Rough figures, taken from calculations and perturbed at random

WSe2 (space group P63/mmc), Li migration by the interstitial mechanism, bulk 2H, charge +1 | approximate HSE06 hybrid DFT | ΔE_m for migration in the (0 0 1) plane: 0.91 eV
diamond-cubic silicon, interstitial Mn (Mnᵢ) diffusion, charge state 0, unpaired electrons: 3 | approximate r2SCAN meta-GGA (remark: The lowest form's or the saddle's largest moves, in the smaller cell and then in HSE06, add up to over 0.8 Å, so HSE06's value is less sure) | migration barrier for 3D percolation: 0.9 eV
zircon-type hafnium silicate, interstitial As (Asᵢ) diffusion, charge state -1 | approximate r2SCAN meta-GGA | barrier to migration in the [0 0 1] direction: 0.27 eV
ZrO2 (space group P21/c), N migration by the interstitial mechanism, monoclinic, charge +3 | approximate r2SCAN meta-GGA | ΔE_m for migration in the (1 0 0) plane: 1.88 eV
3C-silicon carbide, interstitial Li (Liᵢ) diffusion, charge state +1 | approximate r2SCAN meta-GGA | migration barrier for 3D percolation: 2.06 eV
zinc blende boron nitride, interstitial Ru (Ruᵢ) diffusion, charge state +1, unpaired electrons: 1 | approximate r2SCAN meta-GGA | migration barrier for 3D percolation: 1.89 eV
θ-alumina, O-vacancy-assisted migration of O-site S, charge state +2 | approximate r2SCAN meta-GGA | barrier to migration in the [0 1 0] direction: 2.17 eV
rutile germanium dioxide, Ge-vacancy-assisted migration of Ge-site Nb, charge state -3 | approximate r2SCAN meta-GGA | barrier to migration in the [0 0 1] direction: 3.96 eV